Output of a DFT surrogate for materials that may not exist

crystal & space group & case & functional & remark & result \\
\hline
amorphous Se$_{0.76}$Ga$_{0.16}$Si$_{0.08}$ & - & - & ML-HSE06 hybrid DFT & a learned potential made the glass & predicted bandgap without tail states 2.0 eV \\
Bi2Te2Se & R-3m & Br on Se's site & ML-r2SCAN+rVV10 with HSE06 band edges & further charges may be stable & (+/0) thermodynamic transition level above the valence band edge 0.7 eV \\
AlAs$_{0.9375}$Sb$_{0.0625}$/Si heterostructure, coherently strained to (110)-oriented GaAs & - & - & ML-HSE06+SOC & this method failed a lab check & valence band offset (AlAs$_{0.9375}$Sb$_{0.0625}$ relative to Si) -0.3 eV \\
GaMo$_2$C(010) surface & Cmcm & - & ML-RPBE & - & adsorption energy of CO calculated with the RPBE functional -1.1 eV \\
Rh2HfBa & I4/mmm & (112) surface & ML-RPBE & - & RPBE ΔE$_{ads}$(*H) -0.6 eV \\
CaAu$_5$/Si (100) Schottky junction & - & - & ML-r2SCAN with HSE06 band edges & this method failed a lab check & electron Schottky barrier 0.4 eV \\
YCuGe2BiO8 & P21/c & at 300 K & ML-r2SCAN meta-GGA & - & κ$_L$ (isotopically pure) 2.5 W/mK \\
MoO$_2$ (100) [P2$_1$/c] on MgAu (110) [Pm-3m] & - & - & ML-r2SCAN+rVV10 & this method failed a lab check & work of separation per unit area 1.5 J m⁻² \\